{"formula": "CH3LiS3", "sg": "Pna2_1, #33", "xc": "ML-r2SCAN+rVV10 and r2SCAN", "maximum thickness-mode electromechanical coupling coefficient k_t² [%]": 1.1}
{"formula": "Sr2Sb7Br", "sg": "P2_13, #198", "xc": "ML-r2SCAN", "maximum thickness-mode electromechanical coupling coefficient k_t² [%]": 2.3}
{"formula": "CrZrBaO6", "sg": "P42nm", "xc": "ML-r2SCAN+U and HSE06", "maximum thickness-mode electromechanical coupling coefficient k_t² [%]": 0.8}
{"formula": "Sc3InSe6", "sg": "R3m, #160", "xc": "ML-r2SCAN+rVV10 and r2SCAN", "maximum thickness-mode electromechanical coupling coefficient k_t² [%]": 0.6}
{"formula": "BaGeWO6", "sg": "P312", "xc": "ML-r2SCAN and HSE06", "maximum thickness-mode electromechanical coupling coefficient k_t² [%]": 0.0}
{"formula": "Mg6Be5Hg9Se20", "sg": "Cm, #8", "xc": "ML-r2SCAN+rVV10 and r2SCAN", "maximum thickness-mode electromechanical coupling coefficient k_t² [%]": 1.0}
{"formula": "Sr2B2O5", "sg": "Ima2, #46", "xc": "ML-r2SCAN", "maximum thickness-mode electromechanical coupling coefficient k_t² [%]": 1.5}
{"formula": "MgBeSi2As4", "sg": "I-4, #82", "xc": "ML-r2SCAN", "maximum thickness-mode electromechanical coupling coefficient k_t² [%]": 0.0}
{"formula": "RbVP2Te7", "sg": "C2, #5", "xc": "ML-r2SCAN+rVV10 and HSE06", "maximum thickness-mode electromechanical coupling coefficient k_t² [%]": 2.6}
{"formula": "SrGa2Ta2O9", "sg": "Cmc2_1, #36", "xc": "ML-r2SCAN", "maximum thickness-mode electromechanical coupling coefficient k_t² [%]": 1.9}
{"formula": "Y3CoGaS7", "sg": "P6_3, #173", "xc": "ML-r2SCAN and HSE06", "maximum thickness-mode electromechanical coupling coefficient k_t² [%]": 4.6}
{"formula": "K2PrSbS4", "sg": "P63mc", "xc": "ML-r2SCAN+rVV10 and r2SCAN", "maximum thickness-mode electromechanical coupling coefficient k_t² [%]": 2.2}
{"formula": "BaMgTeO6", "sg": "Cc", "xc": "ML-r2SCAN", "maximum thickness-mode electromechanical coupling coefficient k_t² [%]": 0.9}
{"formula": "CaZn4S5", "sg": "P2_13, #198", "xc": "ML-r2SCAN+rVV10 and r2SCAN", "maximum thickness-mode electromechanical coupling coefficient k_t² [%]": 0.8}
{"formula": "Mg3GeTe4", "sg": "I-42m", "xc": "ML-r2SCAN+rVV10 and r2SCAN", "maximum thickness-mode electromechanical coupling coefficient k_t² [%]": 0.6}
{"formula": "Ba2ZnAsP", "sg": "Cmc2_1, #36", "xc": "ML-r2SCAN+rVV10 and r2SCAN", "maximum thickness-mode electromechanical coupling coefficient k_t² [%]": 5.8}
{"formula": "Sb5(PO4)6", "sg": "P1, #1", "xc": "ML-r2SCAN", "maximum thickness-mode electromechanical coupling coefficient k_t² [%]": 2.9}
{"formula": "BaGeMnO6", "sg": "P312, #149", "xc": "ML-r2SCAN and HSE06", "maximum thickness-mode electromechanical coupling coefficient k_t² [%]": 0.2}
{"formula": "Ba7Br2F12", "sg": "P-6", "xc": "ML-r2SCAN", "maximum thickness-mode electromechanical coupling coefficient k_t² [%]": 0.6}
{"formula": "BaLu2Ta2O9", "sg": "Cmc2_1, #36", "xc": "ML-r2SCAN+rVV10 and r2SCAN", "maximum thickness-mode electromechanical coupling coefficient k_t² [%]": 2.8}
{"formula": "PbGeMoO6", "sg": "C2, #5", "xc": "ML-r2SCAN and HSE06", "maximum thickness-mode electromechanical coupling coefficient k_t² [%]": 5.8}
{"formula": "MgAl2SiP4", "sg": "I-4", "xc": "ML-r2SCAN", "maximum thickness-mode electromechanical coupling coefficient k_t² [%]": 0.1}
{"formula": "SnGeCrO6", "sg": "P4_2nm, #102", "xc": "ML-r2SCAN and HSE06", "maximum thickness-mode electromechanical coupling coefficient k_t² [%]": 0.3}
{"formula": "BaCaZn2F8", "sg": "I-4", "xc": "ML-r2SCAN", "maximum thickness-mode electromechanical coupling coefficient k_t² [%]": 0.3}